Estimated by a model fitted to DFT

compound & method & remark & work of separation W$_{sep}$ [J/m^2] \\
\hline
P6$_3$/mmc MnSb(10$\bar{1}$0)/Fm$\bar{3}$m Ag(110) interface & surrogate r2SCAN+rVV10 & - & 1.65 \\
Fm$\bar{3}$m Ir(111)/P6$_3$/mmc PtSb(10$\bar{1}$0) interface & surrogate r2SCAN+rVV10 & - & 2.39 \\
P6$_3$/mmc Mg(10$\bar{1}$0)/Fd$\bar{3}$m LaRh$_2$(111) interface & surrogate r2SCAN+rVV10 & - & 2.16 \\
I4/mmm TiAl$_3$(101)/P2$_1$/m MoTe$_2$(001) interface & surrogate r2SCAN+rVV10 & - & 1.14 \\
Pm-3n Mo3Ga(100) on P-31m CdAs2O6(10-10) & surrogate r2SCAN+rVV10 & this method failed a lab check: work of separation & 3.61 \\
I4/mcm Ta$_2$B(211)/Pnnm InS(010) interface & surrogate r2SCAN+rVV10 & this method failed a lab check: work of separation & 2.93 \\
P6$_3$/mmc Dy(10$\bar{1}$0)/Cmcm HfSi$_2$(021) interface & surrogate r2SCAN+rVV10 & - & 2.99 \\
Fm$\bar{3}$m Au(100)/P2$_1$/m TiS$_3$(001) interface & surrogate r2SCAN+rVV10 & this method failed a lab check: work of separation & 0.71 \\